Surrogate-model predictions for materials that may not exist.

ML-r²SCAN run on monoclinic Ni8C4O3 (010) surface (C2/m, #12) finished: surface energy γ = 1.17 J/m^2
ML-r2SCAN+U run on orthorhombic SnCr2TeO8 (Cmmm, #65) finished: estimated band gap E_g = 1.56 eV
ML-r2SCANh run on tetragonal NbSrO2N (I4cm, #108) finished: static dielectric constant ε_0 = 55.0
an ML model of a dielectric-dependent hybrid + spin-orbit coupling run on β-Al0.75Ga1.25O3/β-Al1.5In0.25Ga0.25O3 on β-Al0.5In0.25Ga1.25O3(010) (remark: this method failed a lab check) finished: CBO (β-Al1.5In0.25Ga0.25O3 relative to β-Al0.75Ga1.25O3) = 0.20 eV
ML-r²SCAN run on rhombohedral Os4IrNi5 (R3m, #160) finished: rigidity modulus = 141 GPa
ML-r²SCAN run on orthorhombic Zn3Ho (Pnma, #62) finished: E_f = -0.41 eV per atom
ML-r²SCAN run on Nb (P63/mmc), dilute S solute finished: solution energy E_sol (elemental solute reference) = -0.93 eV
ML-r²SCAN run on monoclinic Sm3Si2O6Cl5 (C2/m, #12) (remark: 4f levels left out) finished: estimated band gap E_g = 5.31 eV
ML-r²SCAN run on cubic Au2Cu9Zn7Ca (Fm-3m, #225) finished: bulk modulus B_0 = 118 GPa
ML-HSE06 + spin-orbit coupling run on AlAsP (P fraction 0.9375)/AlGaP (Al fraction 0.5) heterojunction, pseudomorphic on In0.25Ga0.75As(001) (remark: this method failed a lab check) finished: CBO (Al0.5Ga0.5P relative to AlAs0.0625P0.9375) = 0.15 eV
ML-r2SCAN with HSE06 band edges run on CoAl–GaN (0001) interface (remark: this method failed a lab check) finished: electron barrier height = 0.78 eV
ML-r2SCAN+U run on hexagonal CoZn3O4 (P6222, #180) finished: bulk modulus B_0 = 159 GPa
ML-r²SCAN run on trigonal Zr6YMgLi13N14 (P3, #143), neutral missing N atom, N-rich finished: E_form = 4.36 eV
ML-r2SCAN with hybrid band edges run on amorphous Ga2Si2O7 on Ge (remark: a learned potential made the glass; this method failed a lab check) finished: CBO (Ga2Si2O7 relative to Ge) = 2.15 eV
ML-r²SCAN run on Ni in Ti at 600 K finished: grain boundary segregation free energy = -0.63 eV
ML-r2SCAN+rVV10 run on orthorhombic CrS2H (Pnma, #62), at 300 K finished: lattice thermal conductivity κ_l in the absence of isotopic disorder = 22.6 W/mK
ML-r2SCAN with HSE06's shift run on amorphous Si74Sr22Al4 oxynitride with 36% N (remark: a learned potential made the glass; this method failed a lab check) finished: estimated band gap energy by the Tauc method = 5.19 eV
ML-r²SCAN run on monoclinic Pt2Ni11Cu3Ca3 (C2/c, #15) finished: estimated band gap E_g = 0.00 eV
ML-r2SCAN+rVV10 run on CaTiO3 (001) (orthorhombic perovskite type)–Ir (001) interface (remark: this method failed a lab check) finished: ideal work of separation (W_sep) = 1.54 J/m^2
ML-r2SCAN+rVV10 run on Ca2SnTe2S (Cmc21), (110) surface, from the bulk band edges finished: ionisation energy = 4.72 eV
ML-HSE06 + spin-orbit coupling run on InGaAs (In fraction 0.875)/GaAsSb (Sb fraction 0.6875) heterojunction, pseudomorphic on In0.875Al0.125As(001) (remark: this method failed a lab check) finished: VBO (In0.875Ga0.125As relative to GaAs0.3125Sb0.6875) = -0.48 eV
ML-r²SCAN run on Pt (Fm-3m), dilute Ge solute finished: solution energy E_sol (elemental solute reference) = -0.72 eV
ML-r2SCAN+rVV10 with HSE06 band edges run on Pd(001) on Y2Si2O7(111) (thortveitite structure) finished: electron barrier height = 3.08 eV
ML-r2SCAN with hybrid band edges run on InGaAs2–a-Al0.7Sc0.3O1.5 interface (remark: a learned potential made the glass; this method failed a lab check) finished: CBO (Al0.7Sc0.3O1.5 relative to InGaAs2) = 3.13 eV
ML-r²SCAN run on Ba3Ta2Sb5F2 (I4/mmm) finished: rigidity modulus = 24.3 GPa
ML-PBEsol run on Sr3SiO2 (Immm) finished: bulk resistivity at room temperature = 53 μΩ-cm
ML-HSE06 run on K2S (Cmcm), Ga on K's site (remark: further charges may be stable) finished: (+/0) thermodynamic transition level above the valence band edge = 1.90 eV
ML-r²SCAN run on crystalline CrNb/a-HfO2 interface (remark: a learned potential made the glass) finished: work of separation with slabs frozen at the interface geometry = 3.15 J/m^2
ML-r²SCAN run on orthorhombic Ti16O31 (Imm2, #44), neutral missing O atom, O-rich finished: E_form = 3.87 eV
ML-r2SCAN+D3 run on a-Al–Te–Se (21 at.% Al, 49 at.% Te and 30 at.% Se) (remark: a learned potential made the glass) finished: ΔE_form = -0.29 eV per atom
ML-r2SCAN+rVV10 run on a-Au–In–Se (42 at.% Au, 6 at.% In and 52 at.% Se) (remark: a learned potential made the glass) finished: density (d) = 9.08 g/cm^3
ML-r²SCAN run on monoclinic AgIn2La3Se4S4 (P21/c, #14) finished: valence-band hole effective mass = 1.33 m0